Estimated by a model fitted to DFT

ML-predicted r2SCAN+rVV10 gives the NbTe₄ (100) (P4/mcc)/In (110) (I4/mmm) interface a work of separation of 0.65 J/m².

ML-predicted r2SCAN+rVV10 gives the VB₂ (101̄2) (P6/mmm)/KPrS₂ (101̄4) (R3̄m) interface (remark: this method failed a lab check: work of separation) a work of separation of 1.45 J/m².

ML-predicted r2SCAN+rVV10 gives the Hf (0001) (P6₃/mmc)/PdSb₂ (111) (Pa3̄) interface a work of separation of 3.18 J/m².

ML-predicted r2SCAN+rVV10 predicts that P63/mmc Os(0001) on C2/m In2Si2O7(110) (remark: this method failed a lab check: work of separation) has a work of separation of 1.79 J/m².